Properties predicted by machine learning for real and hypothetical materials (not simulated directly):

* monoclinic Cu1 H6 I1 N4 Si7 (C2, monoclinic): ML-r2SCAN+rVV10 ΘD 366 K
* cubic Ge1 Ru2 V1 (Fm-3m, cubic): ML-r²SCAN elastic stiffness constant C44 125.7 GPa
* GeP4Se7 (P-3m1): ML-r2SCAN+rVV10 hole effective mass along c 0.97 m0
* NaCu2O4 (I41/a): ML-r²SCAN μ_0M_s 0.047 T